Output of a DFT surrogate for real and hypothetical materials (not simulated directly)

Crystal	Functional	Remark	Work of separation [J/m²]
TiAl(101)/NaTaO3(001) stack	ML-r²SCAN+rVV10	this method failed a lab check	1.8
Sr(001)/MgF2(110) stack	ML-r²SCAN+rVV10	this method failed a lab check	0.7